Machine-learning estimates, not calculations

Crystal, Space group, Case, Theory, Remark, Result
β-Si3N4, -, one Na atom in place of a host Si atom and Li on the Si sublattice side by side, ML-estimated HSE06, shallow levels aren't counted, -4/-5 charge-state transition energy above the VBM 3.36 eV
m-HfO2, -, interstitial N beside interstitial Cu, ML-predicted HSE06, shallow levels aren't counted, transition level above valence band (-2/-4) 5.5 eV
2H-WSe2, P63/mmc, Mg on W's site next to Re on W's site, ML-predicted HSE06, shallow levels aren't counted, transition level above valence band (0/-1) 0.29 eV
bixbyite In2O3, -, vacancy of In next to interstitial O, estimated HSE06, shallow levels aren't counted, "+2/+1 level, VBM-referenced 0.67 eV"